Approximate values from a learned model for materials that may not exist

We ran ML-r2SCAN with HSE06 band edges on a Li_i center in MgMo2O7 (space group P2_1) (under the most favorable growth conditions for the defect) (remark: further charges may be stable) and found that its energy of defect formation with the Fermi level at the gap centre is -0.03 eV.
We ran ML-r2SCAN with HSE06 band edges on a La_Si center in LaY6MoSi8O28 (space group P1) (under the most favorable growth conditions for the defect) (remark: further charges may be stable) and found that its energy of defect formation with the Fermi level at the gap centre is 2.51 eV.
When Ni on Be's site in HgBeS2 (space group Pna21) (in the growth that favours it most) is calculated with ML-r2SCAN with HSE06 band edges (remark: further charges may be stable), the energy of defect formation with the Fermi level at the gap centre is 0.50 eV.
We ran ML-r2SCAN with HSE06 band edges on a Mn_Zn center in Hg2ZnS3 (space group Cmc2_1) (under the most favorable growth conditions for the defect) (remark: further charges may be stable) and found that its energy of defect formation with the Fermi level at the gap centre is -0.14 eV.